{"compound": "Ir (001)/rhombohedral perovskite-structured LaAlO₃ (101̄0)", "method": "ML-r²SCAN+rVV10 with HSE06 band edges", "Schottky barrier height for electrons [eV]": 2.57}
{"compound": "Sn (100)/rhombohedral perovskite-structured LaAlO₃ (112̄0)", "method": "ML-r²SCAN+rVV10 with HSE06 band edges", "Schottky barrier height for electrons [eV]": 1.37}
{"compound": "CoAl (110)/thortveitite-structured Y₂Si₂O₇ (110)", "method": "ML-r²SCAN+rVV10 with HSE06 band edges", "Schottky barrier height for electrons [eV]": 2.35}
{"compound": "Ir(111) on MgTiO3(0001) (ilmenite structure)", "method": "ML-r²SCAN+rVV10 with HSE06 band edges", "Schottky barrier height for electrons [eV]": 3.01}
{"compound": "Al₃Sc (111)/fluorite-structured CaF₂ (110)", "method": "ML-r²SCAN+rVV10 with HSE06 band edges", "Schottky barrier height for electrons [eV]": 3.26}
{"compound": "Cu (001)/K-terminated cubic perovskite-structured KMgF₃ (001)", "method": "ML-r²SCAN+rVV10 with HSE06 band edges", "Schottky barrier height for electrons [eV]": 5.56}
{"compound": "Cd(0001) on WO3(001) (monoclinic tungsten trioxide structure)", "method": "ML-r²SCAN+rVV10 with HSE06 band edges", "Schottky barrier height for electrons [eV]": 0.30}
{"compound": "Cu₃Au (111)/A-type sesquioxide-structured La₂O₃ (0001)", "method": "ML-r²SCAN+rVV10 with HSE06 band edges", "Schottky barrier height for electrons [eV]": 2.50}
{"compound": "Sr(111) on Ga2O3(100) (β-gallia structure)", "method": "ML-r²SCAN+rVV10 with HSE06 band edges", "Schottky barrier height for electrons [eV]": -0.23}
{"compound": "Au(001) on BaF2(110) (fluorite structure)", "method": "ML-r²SCAN+rVV10 with HSE06 band edges", "Schottky barrier height for electrons [eV]": 4.90}
{"compound": "RuAl(110) on Hf-ended SrHfO3(010) (orthorhombic perovskite structure)", "method": "ML-r²SCAN+rVV10 with HSE06 band edges", "Schottky barrier height for electrons [eV]": 2.53}
{"compound": "Zn (0001)/orthorhombic perovskite-structured NaTaO₃ (001)", "method": "ML-r²SCAN+rVV10 with HSE06 band edges", "Schottky barrier height for electrons [eV]": 0.13}